Approximate values from a learned model for materials that may not exist.

We ran ML-r2SCAN+rVV10 on monolayer HfSe2 on Au(110) and found that its unrelaxed work of separation is 0.74 J/m². We ran ML-RPBE on AlBe₃MgBa(0001) surface [P6/mmm, #191] and found that its adsorption energy of Cl by RPBE is -2.49 eV. When amorphous SnO₂-In₂O₃-Ga₂O₃-ZrO₂ (molar ratio 67.9:10.1:8.9:13.1) is calculated with ML-DFT-r2SCAN (remark: a learned potential made the glass), the static dielectric constant is 15.2. When Pb₂Pt₃Na₂(110) surface [P4̄2c, #112] is calculated with ML-DFT-r2SCAN, the surface energy is 0.61 J/m2. We ran ML-DFT-r2SCAN on amorphous Ta59Sb34Sc7 oxide (remark: a learned potential made the glass) and found that its predicted gap with tail states is 3.43 eV. We ran ML-r2SCAN+U on trirutile-type TiLi₂F₆ (300 K) and found that its isotopically pure lattice thermal conductivity is 2.66 W/(m K). We ran ML-DFT-r2SCAN on AlRu₄Zr₃(100) surface [Im3̄m, #229] and found that its work function is 3.55 eV. We ran ML-DFT-r2SCAN on IrY₅S₄ [I4/mmm, #139] and found that its predicted band gap is 0.00 eV. We ran ML-DFT-r2SCAN on AlInAg₂Se₄ [P3̄m1, #164] and found that its mean lattice thermal conductivity with one isotope of each element at 300 K by the Boltzmann equation in r2SCAN is 1.24 W/(m K). When a neutral oxygen monovacancy (VO) in Mg₂Sr₅O₈ [I4/mmm, #139] (O-rich conditions) is calculated with ML-r2SCAN+rVV10, the formation energy is 0.34 eV. We ran ML-r2SCAN+rVV10 on Zn₃Ca₉As₈ [R3̄c, #167] and found that its shear modulus is 33.7 GPa. When amorphous La49Ta40Sr11 oxide is calculated with ML-r2SCAN+rVV10 (remark: a learned potential made the glass), the Young's modulus is 80 GPa.